Approximate values from a learned model for materials that may not exist.

TbPtGa in Pnma was studied in ML-r2SCAN, where its density of states at the Fermi energy equals 0.499 per eV per atom.